Please note that all values here are machine-learned estimates of the indicated method's results, not actual calculations or measurements. Some random noise has been added.

Using surrogate DFT-r2SCAN, we find that the energy of segregation (dopant at the optimal interface site minus dopant in the semiconductor) for Zn occupying one Ge site at the Ge(111) face beneath a layer of PdSi (remark: an idealized interface) is -1.4 eV.
System: B substituting for Ge where HfSn meets Ge(001) (remark: an idealized interface); functional: surrogate DFT-r2SCAN; energy of segregation (dopant at the optimal interface site minus dopant in the semiconductor): -1.0 eV.
Next is one O atom in an interstitial position placed at the amorphous Si0.2Ti0.8O2-on-SiGe(001) interface (remark: an idealized interface; a learned potential made the glass), where surrogate DFT-r2SCAN puts the interface segregation energy at -1.45 eV.
Surrogate DFT-r2SCAN | the Cu_i defect at the interface that Si(111) forms with Nb3Ge (remark: an idealized interface) | best-site segregation energy (interface minus semiconductor interior) | -1.7 eV
Surrogate DFT-r2SCAN | Te substituting for Si at the buried interface of LaB6 (relaxed from COD 2104747)-covered Si(001) (remark: an idealized interface) | interfacial dopant segregation energy | -2.43 eV
The bulk-to-interface transfer energy (dopant energy at the best interface site minus that in the semiconductor) for the YZn/Si(110) interface with interstitial Ti (remark: an idealized interface), according to surrogate DFT-r2SCAN, is about -2.0 eV.
Applied to the Pt interstitial at the boundary between SiGe(001) and a film of Yb3Si5 (remark: an idealized interface), surrogate DFT-r2SCAN gives the segregation energy (best interface site versus semiconductor bulk, negative values favour pile-up) as -4.2 eV.
Evaluating the segregation energy for the Fe3Si (D03)/Si(111) heterointerface hosting a single Ga atom replacing Si (remark: an idealized interface) with surrogate DFT-r2SCAN gives -0.6 eV.
In the case of the TaNi3/Si(001) interface with Al substituting for Si (remark: an idealized interface), the interfacial segregation energy from surrogate DFT-r2SCAN is -1.2 eV.
Going by surrogate DFT-r2SCAN, the segregation energy (energy change on moving the dopant from inside the semiconductor to its most stable interface site) for Li at an interstitial site in the interfacial region of ScRu/Si(111) (remark: an idealized interface) should be -0.60 eV.
Property: segregation energy (dopant energy at the best interface site minus that inside the semiconductor); system: the Zr3Ga2/Si(001) heterointerface hosting P substituting for Si (remark: an idealized interface); surrogate DFT-r2SCAN value: -0.7 eV.
With the surrogate DFT-r2SCAN functional, the dopant segregation energy (best interface site relative to the semiconductor interior, negative if the interface is preferred) for Mo at an interstitial site placed at the amorphous Ga0.7La0.3O1.5-on-Si(001) interface (remark: an idealized interface; a learned potential made the glass) works out to 0.22 eV.
Q: What is the surrogate DFT-r2SCAN interfacial dopant segregation energy for the B interstitial at the interface that Ge(001) forms with amorphous HfO2 (remark: an idealized interface; a learned potential made the glass)? A: -6.1 eV.
If you need the interfacial segregation energy for the As-on-Si substitution at the plane of contact between amorphous Sc0.6La0.4O1.5 and Si(001) (remark: an idealized interface; a learned potential made the glass), surrogate DFT-r2SCAN gives -0.37 eV.
The surrogate DFT-r2SCAN value of the segregation energy for an interface between CaAl2 and Si(111) containing one Hf atom in an interstitial position (remark: an idealized interface) is -1.11 eV.
Note that the surrogate DFT-r2SCAN best-site segregation energy (interface minus semiconductor interior) for the Ag interstitial at the buried interface of CuS2-covered Si(110) (remark: an idealized interface) is -2.14 eV.
Density functional theory with surrogate DFT-r2SCAN puts the dopant segregation energy (positive if the dopant prefers the semiconductor interior to every interface site) for a single Nb interstitial at the plane of contact between Zn and Si(111) (remark: an idealized interface) at -1.92 eV.
Question: For the C_i defect in the interfacial region of amorphous AlLaO3/Ge(001) (remark: an idealized interface; a learned potential made the glass), what is the minimum segregation energy (interface minus semiconductor interior, at the most favourable site) in surrogate DFT-r2SCAN? Answer: about -0.58 eV.
